Properties predicted by machine learning for real and hypothetical materials (not calculations).

According to ML-DFT-r2SCAN, Sn$_{2}$O(SO$_{4}$) [P-42$_{1}$c] has a c-axis hole effective mass of 4 m_0.
According to ML-DFT-r2SCAN, RbLiSO4 [P63] has a c-axis hole effective mass of 5 m_0.
According to ML-DFT-r2SCAN, Ti2Se3SO16 [P1] has a c-axis hole effective mass of 9 m_0.
At the ML-r2SCAN+rVV10 level, NaAgMnTe$_{2}$ [P3m1] shows a c-axis hole effective mass of 2.5 m_0.